Approximate values from a learned model for known or invented materials (not simulated directly):

At the ML-r2SCAN level, ClO12Sb3Sr5 (P6_3/m, #176) shows a vibrational free energy (50 K) of 56.5 meV/atom. At the ML-r²SCAN+rVV10 shifted to the HSE06 gap level, C20H20BaP2O8 (P-1, #2) shows an efficiency of an ideal solar cell 0.5 μm thick by direct absorption of 0.0 %. At the ML-r²SCAN+rVV10 shifted to the HSE06 gap level, C12H16Br4N2O6Pd (P-1, #2) shows an efficiency of an ideal solar cell 0.5 μm thick by direct absorption of 4.5 %. According to ML-HSE06+SOC, Si0.28125Ge0.71875/ZnS0.5Te0.5 on Ge(001) has an estimated second layer's gap of 2.06 eV. According to ML-r2SCAN, O7Sb4Tl2 (P2_1/c, #14) has an electron density of states mass of 1.52 m_e. At the ML-r2SCAN level, Bi6O12SZn4 (I-43m, #217) shows a largest shear thickness coupling k2 of 0.8 %. According to ML-HSE06, F30Ge3Si2Zn5 (P3m1, #156) has a birefringence of 0.001. At the ML-r2SCAN level, intermetallic BaZn5 (Pnma, #62) shows a states at the Fermi level of 0.388 per eV per atom.